{"formula": "La14P9H14Br11", "sg": "Pnna", "xc": "ML-r2SCAN with spin–orbit coupling", "valence-band spin-splitting coefficient α [eV Å]": 0.0000}
{"formula": "Na3Sc3ZrS8", "sg": "#166", "xc": "ML-r2SCAN with spin–orbit coupling", "valence-band spin-splitting coefficient α [eV Å]": 0.0000}
{"formula": "Na6SrBr8", "sg": "#225", "xc": "ML-r2SCAN with spin–orbit coupling", "valence-band spin-splitting coefficient α [eV Å]": 0.0000}
{"formula": "K2Na2CaBr6", "sg": "#12", "xc": "ML-r2SCAN with spin–orbit coupling", "valence-band spin-splitting coefficient α [eV Å]": 0.0000}
{"formula": "LiSrVO4", "sg": "Cmcm", "xc": "ML-r2SCAN with spin–orbit coupling", "valence-band spin-splitting coefficient α [eV Å]": 0.0000}
{"formula": "NaAuBr4", "sg": "#14", "xc": "ML-r2SCAN with spin–orbit coupling", "valence-band spin-splitting coefficient α [eV Å]": 0.0000}
{"formula": "K2PbP2O7", "sg": "#44", "xc": "ML-r2SCAN with spin–orbit coupling", "valence-band spin-splitting coefficient α [eV Å]": 0.0748}
{"formula": "MgIn2Ag2SnSe7", "sg": "#215", "xc": "ML-r2SCAN with spin–orbit coupling", "valence-band spin-splitting coefficient α [eV Å]": 0.1144}
{"formula": "BiTe", "sg": "#12", "xc": "ML-r2SCAN with spin–orbit coupling", "valence-band spin-splitting coefficient α [eV Å]": 0.0000}
{"formula": "BaZr3O4N2", "sg": "#8", "xc": "ML-r2SCAN with spin–orbit coupling", "valence-band spin-splitting coefficient α [eV Å]": 0.1047}
{"formula": "La2AuAlTe5", "sg": "Cmc21", "xc": "ML-r2SCAN with spin–orbit coupling", "valence-band spin-splitting coefficient α [eV Å]": 0.4251}
{"formula": "KRb3AgBi2Se", "sg": "#15", "xc": "ML-r2SCAN with spin–orbit coupling", "valence-band spin-splitting coefficient α [eV Å]": 0.0000}
{"formula": "Rb2Na3Nb2Au3C6N10", "sg": "#11", "xc": "ML-r2SCAN with spin–orbit coupling", "valence-band spin-splitting coefficient α [eV Å]": 0.0000}
{"formula": "CsScZr2N4", "sg": "#5", "xc": "ML-r2SCAN with spin–orbit coupling", "valence-band spin-splitting coefficient α [eV Å]": 0.0844}
{"formula": "La3Ga5NbO14", "sg": "#5", "xc": "ML-r2SCAN with spin–orbit coupling", "valence-band spin-splitting coefficient α [eV Å]": 0.0963}
{"formula": "S13H10Br2N2O3", "sg": "P-1", "xc": "ML-r2SCAN with spin–orbit coupling", "valence-band spin-splitting coefficient α [eV Å]": 0.0000}